Calculated results with some random noise added

{"compound": "monoclinic HfO2", "system": "Ca on Hf's site next to In on Hf's site", "method": "approximate HSE06", "remark": "the host may rearrange around Ca_Hf–In_Hf(-1); the host may rearrange around Ca_Hf(0)", "energy released by the reaction Ca_Hf(0) + In_Hf(-1) → Ca_Hf–In_Hf(-1) [eV]": 0.56}